Estimates, from a fitted model

Columns: ML-estimated fundamental gap [eV]; ML-estimated thermal conductivity [W m⁻¹ K⁻¹]; ML-estimated formation enthalpy [eV/atom]; ML-estimated static dielectric constant; ML-estimated bulk modulus K [GPa]
LaN5C3 | 4.41, 4.7, -0.43, 8.9, 64
Cd0.8Hf0.2S [F-43m] | 2.14, 1.4, -0.98, 17.9, 67
Cd1.95Ca0.05GeO4 | 3.29, 3.5, -1.68, 9.4, 112
Al0.16In0.84As [F-43m] | 0.74, 6.7, -0.34, 14.1, 62
Ca0.95Sr0.05F2 [Fm-3m] | 11.17, 6.7, -4.24, 7.0, 82
As4SiTe3 | 0.77, 1.2, -0.10, 62, 38.2
TaF0.8Cl3.2 | 2.08, 1.3, -1.79, 7.1, 20.3
CsTm5Cu4Te12 | 0.57, 0.8, -1.06, 16.1, 37.3